Estimates for ideal, clean interfaces

ML-predicted r2SCAN+rVV10 run on ZnSnP2 (100) (I-42d) on top of Ge (100) (Fd-3m) finished: work of separation = 1.4 J m-2
ML-predicted r2SCAN+rVV10 run on Fm-3m Pd(111) on P63/mmc TaS2(0001) finished: work of separation = 1.8 J m-2
ML-predicted r2SCAN+rVV10 run on PaIr3 (111) (Pm-3m) on top of Pd2Si (11-21) (P-62m) finished: work of separation = 3.7 J m-2
ML-predicted r2SCAN+rVV10 run on BaSe3 (101) (P-42_1m) on top of SrCl2 (111) (Fm-3m) finished: work of separation = 0.3 J m-2
ML-predicted r2SCAN+rVV10 run on P63/mmc Pt2Si3(0001) on R3m GeTe(11-20) (remark: this method failed a lab check: work of separation) finished: work of separation = 1.4 J m-2
ML-predicted r2SCAN+rVV10 run on Pd7Se4 (010) (P2_12_12) on top of RbTmS2 (0001) (R-3m) (remark: this method failed a lab check: work of separation) finished: work of separation = 0.4 J m-2
ML-predicted r2SCAN+rVV10 run on AlTaO4 (010) (Pbcn) on top of Li2ZrF6 (10-10) (P-31m) finished: work of separation = 1.4 J m-2
ML-predicted r2SCAN+rVV10 run on Nb2Se3 (10-1) (P2_1/m) on top of BaH2 (001) (Pnma) (remark: this method failed a lab check: work of separation) finished: work of separation = 0.6 J m-2
ML-predicted r2SCAN+rVV10 run on PbI2 (0001) (P6_3mc) on top of SrSb2O6 (11-20) (P-31m) finished: work of separation = 0.3 J m-2
ML-predicted r2SCAN+rVV10 run on TiN(001) on V-ended VB2(0001) (aluminium diboride structure) (remark: this method has passed no lab check, and failed one on pairs that react) finished: work of separation = 3.2 J m-2
ML-predicted r2SCAN+rVV10 run on film of Zr (0001) on NaTaO3 (010) (orthorhombic perovskite structure) (remark: this method failed a lab check: a work of adhesion's change between two substrates) finished: work of separation = 1.4 J m-2
ML-predicted r2SCAN+rVV10 run on Ru (0001) (P6_3/mmc) on top of Na (111) (Im-3m) finished: work of separation = 1.6 J m-2
ML-predicted r2SCAN+rVV10 run on Pm-3m Pd3Sn(111) on P63/mmc Zr3Al3C5(0001) finished: work of separation = 3.1 J m-2
ML-predicted r2SCAN+rVV10 run on Nb3B4 (001) (Immm) on top of HfGe2 (010) (Cmcm) finished: work of separation = 3.7 J m-2
ML-predicted r2SCAN+rVV10 run on Fm-3m LaMg3(100) on Fm-3m BaF2(111) (remark: this method failed a lab check: work of separation) finished: work of separation = 0.6 J m-2
ML-predicted r2SCAN+rVV10 run on CuBSe2 (110) (I-42d) on top of Ba2In2O5 (100) (Ima2) finished: work of separation = 1.6 J m-2
ML-predicted r2SCAN+rVV10 run on P63/m Nb3Se4(10-10) on Fm-3m LaBi(100) finished: work of separation = 1.1 J m-2
ML-predicted r2SCAN+rVV10 run on PaN (111) (Fm-3m) on top of ZnSiO3 (100) (C2/c) (remark: this method failed a lab check: work of separation) finished: work of separation = 2.4 J m-2
ML-predicted r2SCAN+rVV10 run on Pd7Se4 (010) (P2_12_12) on top of PbF2 (110) (Fm-3m) (remark: this method failed a lab check: work of separation) finished: work of separation = 0.6 J m-2
ML-predicted r2SCAN+rVV10 run on TaO2 (100) (P4_2/mnm) on top of TiGe2 (001) (Fddd) finished: work of separation = 1.7 J m-2
ML-predicted r2SCAN+rVV10 run on MgPd (110) (Pm-3m) on top of Nb2Se (100) (C2/m) finished: work of separation = 1.8 J m-2
ML-predicted r2SCAN+rVV10 run on P-421c Pd4S(110) on P-6m2 WC(10-10) finished: work of separation = 3.5 J m-2
ML-predicted r2SCAN+rVV10 run on Ta5B6 (010) (Cmmm) on top of AgYTe2 (001) (P-42_1m) (remark: this method failed a lab check: work of separation) finished: work of separation = 1.1 J m-2
ML-predicted r2SCAN+rVV10 run on TaSi2 (10-10) (P6_422) on top of ZrIr3 (110) (Pm-3m) finished: work of separation = 5.7 J m-2
ML-predicted r2SCAN+rVV10 run on Pmc21 AlGaN2(010) [wurtzite (10-10)] on Immm Li2PdO2(011) finished: work of separation = 1.9 J m-2
ML-predicted r2SCAN+rVV10 run on V2MoO8 (010) (Cmm2) on top of Sr2PdO3 (001) (Immm) finished: work of separation = 2 J m-2
ML-predicted r2SCAN+rVV10 run on ThTe (110) (Pm-3m) on top of La2BiO2 (103) (I4/mmm) finished: work of separation = 1.2 J m-2
ML-predicted r2SCAN+rVV10 run on TiW (110) (Fd-3m) [bcc (110)] on top of Zr5Ge3 (10-10) (P6_3/mcm) finished: work of separation = 4.4 J m-2
ML-predicted r2SCAN+rVV10 run on I4/mcm W2B(211) on Fd-3m Ge(100) (remark: this method failed a lab check: work of separation) finished: work of separation = 2.9 J m-2
ML-predicted r2SCAN+rVV10 run on HfRu (110) (Pm-3m) on top of InTe (100) (Fm-3m) finished: work of separation = 2.2 J m-2
ML-predicted r2SCAN+rVV10 run on V2C (010) (Pbcn) on top of CaTi2O4 (001) (Cmcm) finished: work of separation = 3.5 J m-2
ML-predicted r2SCAN+rVV10 run on PtSi (011) (Pnma) on top of MoSi2 (001) (I4/mmm) finished: work of separation = 2.4 J m-2